{"formula": "InGe2Sb3", "sg": "Pmma", "xc": "ML-r²SCAN+rVV10", "rms Fermi velocity [×10⁵ m/s]": 5.4}
{"formula": "Ba2Mg5Al3Ge6", "sg": "#14", "xc": "ML-r2SCAN meta-GGA", "rms Fermi velocity [×10⁵ m/s]": 4.2}
{"formula": "W2S3", "sg": "#11", "xc": "ML-r2SCAN meta-GGA", "rms Fermi velocity [×10⁵ m/s]": 3.6}
{"formula": "W4InFe3", "sg": "#123", "xc": "ML-r2SCAN meta-GGA", "rms Fermi velocity [×10⁵ m/s]": 3.3}